# A fitted model's guesses for real and hypothetical materials

ML-DFT-r2SCAN run on NbZn2NO6F2 (#11) finished: C13 = 60 GPa
ML-DFT-r2SCAN run on mercury indium oxide (Hg4In2O7) (#194) finished: C13 = 72 GPa
ML-DFT-r2SCAN run on Y2MgTl3 intermetallic (#186) finished: C13 = 32 GPa
ML-DFT-r2SCAN run on Y2Al10BiIr2Pt (#123) finished: C13 = 64 GPa
ML-DFT-r2SCAN run on GdMo2SbO9 (#15) finished: C13 = 28 GPa
ML-DFT-r2SCAN run on Al4InSn5 intermetallic (#123) finished: C13 = 44 GPa
ML-DFT-r2SCAN run on Y8FeNi9Sn2Ge6 (#123) finished: C13 = 78 GPa
ML-DFT-r2SCAN run on Sc4RhPdGa2 intermetallic (#166) finished: C13 = 68 GPa
ML-DFT-r2SCAN run on Sc9Mn2Al3Zn intermetallic (#2) finished: C13 = 33 GPa
ML-DFT-r2SCAN run on K4UO2(VO4)2 (P42/nmc) finished: C13 = 26 GPa
ML-DFT-r2SCAN run on Mg2Ge2As3P (#5) finished: C13 = 44 GPa
ML-r2SCAN+rVV10 run on Ra28H34CdN6O10 (#2) finished: C13 = 25 GPa
ML-DFT-r2SCAN run on TiZn15Ag4W6 intermetallic (#129) finished: C13 = 107 GPa
ML-DFT-r2SCAN run on La8Ir2Ru3 (C2/m) finished: C13 = 33 GPa
ML-DFT-r2SCAN run on Ge2Rh2Au (#71) finished: C13 = 126 GPa
ML-DFT-r2SCAN run on TiPd3Al2 (P4/mmm) finished: C13 = 150 GPa
ML-r2SCAN+rVV10 run on C4H8Li2O8 (#2) finished: C13 = 23 GPa
ML-DFT-r2SCAN run on Cu6AlPd2 intermetallic (#12) finished: C13 = 120 GPa
ML-DFT-r2SCAN run on Al6In intermetallic (#148) finished: C13 = 57 GPa
ML-DFT-r2SCAN run on BaGaGePtRh (#129) finished: C13 = 71 GPa
ML-DFT-r2SCAN run on BaMgGeS4 (#11) finished: C13 = 26 GPa
ML-DFT-r2SCAN run on manganese cobalt silicide (Mn5Co6Si) (#71) finished: C13 = 130 GPa
ML-DFT-r2SCAN run on MgPd2Pt3 intermetallic (#187) finished: C13 = 133 GPa
ML-DFT-r2SCAN run on tantalum gallium carbide (Ta4Ga2C3) (#194) finished: C13 = 151 GPa